Calculated results with some random noise added

{"formula": "wurtzite GaN", "sg": "P63mc", "case": "Ca on Ga's site next to Fe on Ga's site", "xc": "approximate HSE06", "E_b (neutral pair from neutral constituents, > 0 is attractive) [eV]": 0.6}
{"formula": "monoclinic HfO2", "case": "H–H complex (H_i–H_i)", "xc": "approximate HSE06", "E_b (E_F = E_v + E_g/2, > 0 is attractive) [eV]": -0.63}
{"formula": "alpha-Al2O3", "sg": "R-3c, rhombohedral", "case": "Cu–Zn complex (Cu_i–Zn_Al)", "xc": "approximate HSE06", "remark": "Zn_Al–Cu_i can rearrange into a lower defect", "E_b (Zn_Al⁻ + Cu_i²⁺ ⇌ (Zn_Al-Cu_i)⁺, > 0 is attractive) [eV]": 0.89}
{"formula": "alpha-quartz SiO2", "case": "H–vacancy complex (H_i–V_Si)", "xc": "approximate HSE06", "remark": "v_Si–H_i(-1) may not be converged; the host may rearrange around v_Si(-2)", "E_b (V_Si²⁻ + H_i⁺ ⇌ (V_Si-H_i)⁻, > 0 is attractive) [eV]": 5.08}